{"compound": "Sc₅Te₃P₅Se₂", "space_group": "Pnma", "system": "F_Te", "method": "ML-DD-RSH-CAM", "remark": "further charges may be stable", "charge-state transition level (1+/0) referenced to the VBM [eV]": 0.66}
{"compound": "Sr2GaSbO6", "space_group": "I4/m", "system": "S on O's site", "method": "ML-r2SCAN with HSE06 band edges", "remark": "further charges may be stable", "charge-state transition level (1+/0) referenced to the VBM [eV]": 1.21}
{"compound": "Bi₃InSn₂Se₈", "space_group": "C2/m", "system": "N_Sn", "method": "ML-HSE06 hybrid DFT", "remark": "further charges may be stable", "charge-state transition level (1+/0) referenced to the VBM [eV]": 0.23}
{"compound": "Mg₆HfO₈", "space_group": "Fm3̄m", "system": "Nb_Hf", "method": "ML-r2SCAN with HSE06 band edges", "remark": "further charges may be stable", "charge-state transition level (1+/0) referenced to the VBM [eV]": 4.29}
{"compound": "FeGa₂As₃", "space_group": "Cc", "system": "Gaᵢ", "method": "ML-r2SCAN+rVV10 with HSE06 band edges", "remark": "further charges may be stable", "charge-state transition level (1+/0) referenced to the VBM [eV]": 1.15}
{"compound": "Er₂MgSe₄", "space_group": "Fd3̄m", "system": "Br_Se", "method": "ML-r2SCAN+rVV10 with HSE06 band edges", "remark": "further charges may be stable; 4f levels left out", "charge-state transition level (1+/0) referenced to the VBM [eV]": 2.15}
{"compound": "GeMo₂P₂O₁₁", "space_group": "P1", "system": "Mn_Ge", "method": "ML-HSE06 hybrid DFT", "remark": "further charges may be stable", "charge-state transition level (1+/0) referenced to the VBM [eV]": 0.16}
{"compound": "La₂FeAlO₆", "space_group": "P2₁/c", "system": "V_O", "method": "ML-HSE06 hybrid DFT", "remark": "further charges may be stable", "charge-state transition level (1+/0) referenced to the VBM [eV]": 2.93}
{"compound": "GaNbO₄", "space_group": "C2/m", "system": "Cl_O", "method": "ML-HSE06 hybrid DFT", "remark": "further charges may be stable", "charge-state transition level (1+/0) referenced to the VBM [eV]": 4.04}
{"compound": "CdAlSiAs3", "space_group": "Cc", "system": "interstitial Al", "method": "ML-r2SCAN+rVV10 with HSE06 band edges", "remark": "further charges may be stable", "charge-state transition level (1+/0) referenced to the VBM [eV]": 1.73}
{"compound": "LiEuTiO₄", "space_group": "Pbcm", "system": "Oᵢ", "method": "ML-HSE06 hybrid DFT", "remark": "further charges may be stable", "charge-state transition level (1+/0) referenced to the VBM [eV]": 0.77}
{"compound": "SiC", "space_group": "P6₃", "system": "Sb_Si", "method": "ML-HSE06 hybrid DFT", "remark": "further charges may be stable", "charge-state transition level (1+/0) referenced to the VBM [eV]": 2.86}
{"compound": "Y₃AlO₆", "space_group": "Ia3̄", "system": "Ba_Al", "method": "ML-HSE06 hybrid DFT", "remark": "further charges may be stable", "charge-state transition level (1+/0) referenced to the VBM [eV]": 0.67}
{"compound": "GaSb", "space_group": "P6₃mc", "system": "O_Sb", "method": "ML-r2SCAN with HSE06 band edges", "remark": "further charges may be stable", "charge-state transition level (1+/0) referenced to the VBM [eV]": 0.15}
{"compound": "BeTe", "space_group": "P6₃mc", "system": "Hᵢ", "method": "ML-r2SCAN with HSE06 band edges", "remark": "further charges may be stable", "charge-state transition level (1+/0) referenced to the VBM [eV]": 0.66}
{"compound": "H14C20Br5Cl5O2", "space_group": "P21/m", "system": "O vacancy", "method": "ML-HSE06 hybrid DFT", "remark": "further charges may be stable", "charge-state transition level (1+/0) referenced to the VBM [eV]": 0.38}
{"compound": "Ra₃IrO₆", "space_group": "C2/m", "system": "Ir-site vanadium", "method": "ML-HSE06 hybrid DFT", "remark": "further charges may be stable", "charge-state transition level (1+/0) referenced to the VBM [eV]": 0.62}
{"compound": "CdSe", "space_group": "P63mc", "system": "Te on Se's site", "method": "ML-DD-RSH-CAM", "remark": "further charges may be stable", "charge-state transition level (1+/0) referenced to the VBM [eV]": 0.17}
{"compound": "KS₂O₃", "space_group": "Cc", "system": "Cl_O", "method": "ML-r2SCAN with HSE06 band edges", "remark": "further charges may be stable", "charge-state transition level (1+/0) referenced to the VBM [eV]": 2.05}
{"compound": "Cd₄MnSe₅", "space_group": "I4̄", "system": "Cdᵢ", "method": "ML-DD-RSH-CAM", "remark": "further charges may be stable", "charge-state transition level (1+/0) referenced to the VBM [eV]": 2.19}
{"compound": "CuAlO2", "space_group": "R-3m", "system": "Mg on Cu's site", "method": "ML-HSE06 hybrid DFT", "remark": "further charges may be stable", "charge-state transition level (1+/0) referenced to the VBM [eV]": 2.61}
{"compound": "SrMoO4", "space_group": "I41/a", "system": "Mo on Sr's site", "method": "ML-HSE06 hybrid DFT", "remark": "further charges may be stable", "charge-state transition level (1+/0) referenced to the VBM [eV]": 3.95}
{"compound": "Ba2NiO3", "space_group": "P1", "system": "Pm on Ba's site", "method": "ML-HSE06 hybrid DFT", "remark": "further charges may be stable; 4f levels left out", "charge-state transition level (1+/0) referenced to the VBM [eV]": 2.27}
{"compound": "Ta₄Co₅As₅", "space_group": "I4̄", "system": "Si_As", "method": "ML-HSE06 hybrid DFT", "remark": "further charges may be stable", "charge-state transition level (1+/0) referenced to the VBM [eV]": 0.70}
{"compound": "BaO", "space_group": "P6₃/mmc", "system": "Sc_Ba", "method": "ML-r2SCAN with HSE06 band edges", "remark": "further charges may be stable", "charge-state transition level (1+/0) referenced to the VBM [eV]": 3.71}
{"compound": "LiHg₂InS₄", "space_group": "Pmn2₁", "system": "In_Li", "method": "ML-r2SCAN with HSE06 band edges", "remark": "further charges may be stable", "charge-state transition level (1+/0) referenced to the VBM [eV]": 1.72}
{"compound": "Ba₂Ra₃Te₂Se₃", "space_group": "Pmm2", "system": "Au_Ra", "method": "ML-HSE06 hybrid DFT", "remark": "further charges may be stable", "charge-state transition level (1+/0) referenced to the VBM [eV]": 0.45}
{"compound": "Li₆ZnCl₈", "space_group": "Fm3̄m", "system": "Zn-site vanadium", "method": "ML-HSE06 hybrid DFT", "remark": "further charges may be stable", "charge-state transition level (1+/0) referenced to the VBM [eV]": 2.56}
{"compound": "KLi₄NbO₅", "space_group": "P1̄", "system": "F_O", "method": "ML-HSE06 hybrid DFT", "remark": "further charges may be stable", "charge-state transition level (1+/0) referenced to the VBM [eV]": 4.37}
{"compound": "chalcopyrite MgSiSb₂", "system": "Sbᵢ", "method": "ML-HSE06 hybrid DFT", "remark": "further charges may be stable", "charge-state transition level (1+/0) referenced to the VBM [eV]": 0.58}
{"compound": "SnGeO4", "space_group": "Pbcn", "system": "N on Ge's site", "method": "ML-DD-RSH-CAM", "remark": "further charges may be stable", "charge-state transition level (1+/0) referenced to the VBM [eV]": 2.58}
{"compound": "GaAl₂P₃", "space_group": "Cmc2₁", "system": "Si_Ga", "method": "ML-r2SCAN with HSE06 band edges", "remark": "further charges may be stable", "charge-state transition level (1+/0) referenced to the VBM [eV]": 2.35}